Calculated results with some random noise added

approximate HSE06 gives the first-neighbour pair formed by the C-on-N substitution and a single Zn atom replacing Ga in wurtzite GaN a binding energy with the Fermi level at mid-gap of -0.66 eV.
approximate r2SCAN predicts that mobile interstitial Ag carrying total charge +1 in polar orthorhombic HfO2 has a migration energy (along [0 0 1]) of 1.02 eV.